Q: What does ML-r2SCAN meta-GGA give for amorphous SiO₂/HfO₂ with a mixed-oxide dipole layer (50% Mo, 50% Sn) (remark: a learned potential made the glass; this method failed a lab check; the HfO2 is largely crystalline)?
A: The V_th shift is -0.17 V.

Q: What does ML-r2SCAN meta-GGA give for amorphous SiO₂/HfO₂ with a mixed-oxide dipole layer (75% Zr, 25% Sm) (remark: a learned potential made the glass; this method failed a lab check; the HfO2 is largely crystalline)?
A: The V_th shift is -0.19 V.

Q: What does ML-r2SCAN meta-GGA give for amorphous SiO₂/HfO₂ with a mixed-oxide dipole layer (75% Ce, 25% Ta) (remark: a learned potential made the glass; this method failed a lab check; the HfO2 is largely crystalline)?
A: The V_th shift is -0.47 V.

Task: estimate the ML-r2SCAN meta-GGA result for amorphous SiO₂/HfO₂ with a mixed-oxide dipole layer (50% Nb, 50% Ti) (remark: a learned potential made the glass; this method failed a lab check; the HfO2 is largely crystalline).
Answer: V_th shift -0.16 V

Task: estimate the ML-r2SCAN meta-GGA result for amorphous SiO₂/HfO₂ with a mixed-oxide dipole layer (50% Be, 50% Ti) (remark: a learned potential made the glass; this method failed a lab check; the HfO2 is largely crystalline).
Answer: V_th shift 0.03 V

Q: What does ML-r2SCAN meta-GGA give for amorphous SiO₂/HfO₂ with a mixed-oxide dipole layer (50% Ho, 50% Lu) (remark: a learned potential made the glass; this method failed a lab check; the HfO2 is largely crystalline)?
A: The V_th shift is -0.29 V.

Q: What does ML-r2SCAN meta-GGA give for amorphous SiO₂/HfO₂ with a mixed-oxide dipole layer (50% Sr, 50% W, 10.9×10¹⁴ cations/cm²) (remark: a learned potential made the glass; this method failed a lab check; the HfO2 is largely crystalline)?
A: The V_th shift is -0.66 V.

Task: estimate the ML-r2SCAN meta-GGA result for amorphous SiO₂/HfO₂ with a mixed-oxide dipole layer (75% Ta, 25% In) (remark: a learned potential made the glass; this method failed a lab check; the HfO2 is largely crystalline).
Answer: V_th shift -0.16 V

Task: estimate the ML-r2SCAN meta-GGA result for amorphous SiO₂/HfO₂ with a mixed-oxide dipole layer (75% Li, 25% Sc) (remark: a learned potential made the glass; this method failed a lab check; the HfO2 is largely crystalline).
Answer: V_th shift -0.72 V

Task: estimate the ML-r2SCAN meta-GGA result for amorphous SiO₂/HfO₂ with a mixed-oxide dipole layer (75% Sc, 25% Nb) (remark: a learned potential made the glass; this method failed a lab check; the HfO2 is largely crystalline).
Answer: V_th shift -0.10 V

Task: estimate the ML-r2SCAN meta-GGA result for amorphous SiO2/HfO2 with an oxide layer of 75% Sm and 25% Ga (remark: a learned potential made the glass; this method failed a lab check; the HfO2 is largely crystalline).
Answer: V_th shift -0.39 V

Q: What does ML-r2SCAN meta-GGA give for amorphous SiO₂/HfO₂ with a mixed-oxide dipole layer (75% U, 25% Pr) (remark: a learned potential made the glass; this method failed a lab check; the HfO2 is largely crystalline)?
A: The V_th shift is -0.25 V.